# Neural-network predictions for real and hypothetical materials (not simulated directly)

Calculations on RuCaB4 (Cmmm, No. 65) with ML-r²SCAN yield a Debye-averaged speed of sound of 6.50 km s⁻¹.

Calculations on C8H2Ni2N12O (C2/c, No. 15) with ML-r2SCAN+rVV10 yield a Debye-averaged speed of sound of 3.07 km s⁻¹.

Calculations on TiP6Co2 (C2/m, No. 12) with ML-r²SCAN yield a Debye-averaged speed of sound of 5.34 km s⁻¹.

Calculations on Mg5Si3 (P63/mcm, No. 193) with ML-r²SCAN yield a Debye-averaged speed of sound of 4.71 km s⁻¹.

Calculations on Ca2Lu2O5 (P2221) with ML-r²SCAN yield a Debye-averaged speed of sound of 3.37 km s⁻¹.

With ML-r2SCAN+U, we obtain for AgNiSeO4F (P-1, No. 2) a Debye-averaged speed of sound of 2.45 km s⁻¹.

With ML-r²SCAN, we obtain for AuIr8Ni5Zn7 (C2/m, No. 12) a Debye-averaged speed of sound of 2.67 km s⁻¹.

With ML-r²SCAN, we obtain for Ba2Cu4Zn3Ga (P-4m2) a Debye-averaged speed of sound of 1.57 km s⁻¹.